Predictions of a model fitted to DFT for materials that may not exist

crystal  symmetry  theory  R at λ = 650 nm [%]
Y14RhAl  P4/mmm  ML-DFT-r2SCAN  58.2
Ni2TaNbSi4  P4_2/m  ML-DFT-r2SCAN  51.0
Sb3ZrPt2  P4/mmm  ML-DFT-r2SCAN  60.6
Sr8Zn2Fe9Ir6Rh3  Cmm2  ML-DFT-r2SCAN  51.0
Rh2Ru4La3Ca9  I4/mmm  ML-DFT-r2SCAN  54.0
AlIr6Ti5  Immm  ML-DFT-r2SCAN  55.0
Nb4Au3AgSr2  P-4m2  ML-DFT-r2SCAN  53.8
PdYGe2  I422  ML-DFT-r2SCAN  53.3
InRu5Ti2B2  P4/mbm  ML-DFT-r2SCAN  52.7
Al3AuRh  P3m1  ML-DFT-r2SCAN  45.5
Ni2NbTeSb2  P2_1/m  ML-r²SCAN+rVV10  49.9
Ru3VFe2  P4/mmm  ML-DFT-r2SCAN  63.7
Ni8Co4Er2LaAs6  I4mm  ML-DFT-r2SCAN  51.7
Ir3Cu4Ga12Mg2Sr3  Pm  ML-DFT-r2SCAN  60.5
ThSr2Si2  Immm  ML-DFT-r2SCAN  46.7
Ho2Ti2Mn3Ge7N3  C2/m  ML-DFT-r2SCAN  49.4